* β-AlIn0.25Ga0.75O3/β-Al1.5In0.5O3 heterojunction, coherently strained to (−201)-oriented β-Al1.25Ga0.75O3: an ML model of a dielectric-dependent hybrid + spin-orbit coupling (remark: this method failed a lab check) hole barrier from the first layer into the second -0.03 eV
* β-AlIn0.25Ga0.75O3/β-Al1.5In0.25Ga0.25O3 on β-AlGaO3(001): an ML model of a dielectric-dependent hybrid + spin-orbit coupling (remark: this method failed a lab check) hole barrier from the first layer into the second 0.16 eV
* La0.5Bi0.5ScO3/KTa0.75Sb0.25O3 heterojunction, coherently strained to (001)-oriented Ba0.5Sr0.5TiO3: an ML model of a dielectric-dependent hybrid + spin-orbit coupling (remark: this method failed a lab check) hole barrier from the first layer into the second 1.33 eV
* β-Al1.25Ga0.75O3/β-Al0.5In0.25Ga1.25O3 on β-In0.25Ga1.75O3(001): an ML model of a dielectric-dependent hybrid + spin-orbit coupling (remark: this method failed a lab check) hole barrier from the first layer into the second -0.22 eV
* Ba0.5Pb0.5HfO3/SrZr0.5Hf0.5O3 heterojunction, coherently strained to (001)-oriented K0.5Ag0.5NbO3: an ML model of a dielectric-dependent hybrid + spin-orbit coupling (remark: this method failed a lab check) hole barrier from the first layer into the second 0.98 eV
* β-Al1.5In0.5O3/β-Ga2O3 on β-Al0.5Ga1.5O3(010): an ML model of a dielectric-dependent hybrid + spin-orbit coupling (remark: this method failed a lab check) hole barrier from the first layer into the second -0.20 eV
* β-Al0.75In0.25GaO3/β-Al1.5In0.5O3 heterojunction, coherently strained to (010)-oriented β-Ga2O3: an ML model of a dielectric-dependent hybrid + spin-orbit coupling (remark: this method failed a lab check) hole barrier from the first layer into the second 0.25 eV
* β-Al1.25Ga0.75O3/β-Al0.75In0.5Ga0.75O3 heterojunction, coherently strained to (010)-oriented β-Ga2O3: an ML model of a dielectric-dependent hybrid + spin-orbit coupling (remark: this method failed a lab check) hole barrier from the first layer into the second -0.10 eV
* BiScO3/KSbO3 heterojunction, coherently strained to (001)-oriented KTaO3: an ML model of a dielectric-dependent hybrid + spin-orbit coupling (remark: this method failed a lab check) hole barrier from the first layer into the second 1.09 eV
* β-Al0.5In0.25Ga1.25O3/β-Al0.5Ga1.5O3 heterojunction, coherently strained to (010)-oriented β-Al0.5Ga1.5O3: an ML model of a dielectric-dependent hybrid + spin-orbit coupling (remark: this method failed a lab check) hole barrier from the first layer into the second 0.06 eV
* Sr0.5Pb0.5TiO3/KSbO3 on BaTiO3(001): an ML model of a dielectric-dependent hybrid + spin-orbit coupling (remark: this method failed a lab check) hole barrier from the first layer into the second 1.36 eV
* PbTiO3/LaAl0.75Y0.25O3 heterojunction, coherently strained to (001)-oriented SrTiO3: an ML model of a dielectric-dependent hybrid + spin-orbit coupling (remark: this method failed a lab check) hole barrier from the first layer into the second 1.20 eV
* NaTa0.25Sb0.75O3/Ba0.5Sr0.5TiO3 heterojunction, coherently strained to (001)-oriented NdGaO3: an ML model of a dielectric-dependent hybrid + spin-orbit coupling (remark: this method failed a lab check) hole barrier from the first layer into the second -1.17 eV
* β-AlGaO3/β-Al0.75In0.5Ga0.75O3 heterojunction, coherently strained to (−201)-oriented β-Al1.25In0.5Ga0.25O3: an ML model of a dielectric-dependent hybrid + spin-orbit coupling (remark: this method failed a lab check) hole barrier from the first layer into the second -0.42 eV
* SrSn0.75Ge0.25O3/LaAl0.75Y0.25O3 on K0.5Ag0.5NbO3(001): an ML model of a dielectric-dependent hybrid + spin-orbit coupling (remark: this method failed a lab check) hole barrier from the first layer into the second -0.55 eV
* β-Al0.5In0.25Ga1.25O3/β-Al0.75Ga1.25O3 heterojunction, coherently strained to (001)-oriented β-Al1.5In0.5O3: an ML model of a dielectric-dependent hybrid + spin-orbit coupling (remark: this method failed a lab check) hole barrier from the first layer into the second 0.11 eV
* LaGaO3/NaNbO3 on CaTiO3(001): an ML model of a dielectric-dependent hybrid + spin-orbit coupling (remark: this method failed a lab check) hole barrier from the first layer into the second 0.09 eV
* Ca0.5Pb0.5Zr0.75Sn0.25O3/SrHfO3 on LaYO3(001): an ML model of a dielectric-dependent hybrid + spin-orbit coupling (remark: this method failed a lab check) hole barrier from the first layer into the second 1.22 eV
* β-In0.25Ga1.75O3/β-Al1.5In0.5O3 heterojunction, coherently strained to (010)-oriented β-In0.5Ga1.5O3: an ML model of a dielectric-dependent hybrid + spin-orbit coupling (remark: this method failed a lab check) hole barrier from the first layer into the second 0.21 eV
* BaZr0.5Ti0.5O3/BiAl0.25Sc0.75O3 heterojunction, coherently strained to (001)-oriented BaTiO3: an ML model of a dielectric-dependent hybrid + spin-orbit coupling (remark: this method failed a lab check) hole barrier from the first layer into the second -1.01 eV
* PbHfO3/SrSnO3 heterojunction, coherently strained to (001)-oriented Ba0.5Sr0.5Hf0.25Sn0.75O3: an ML model of a dielectric-dependent hybrid + spin-orbit coupling (remark: this method failed a lab check) hole barrier from the first layer into the second 1.38 eV
* LaAl0.75In0.25O3/CaZr0.5Ge0.5O3 heterojunction, coherently strained to (001)-oriented KSbO3: an ML model of a dielectric-dependent hybrid + spin-orbit coupling (remark: this method failed a lab check) hole barrier from the first layer into the second 0.42 eV
* SrZr0.5Sn0.5O3/YSc0.5In0.5O3 heterojunction, coherently strained to (001)-oriented LaAl0.75Sc0.25O3: an ML model of a dielectric-dependent hybrid + spin-orbit coupling (remark: this method failed a lab check) hole barrier from the first layer into the second -0.64 eV
* β-Al0.75In0.25GaO3/β-In0.5Ga1.5O3 heterojunction, coherently strained to (−201)-oriented β-Ga2O3: an ML model of a dielectric-dependent hybrid + spin-orbit coupling (remark: this method failed a lab check) hole barrier from the first layer into the second -0.29 eV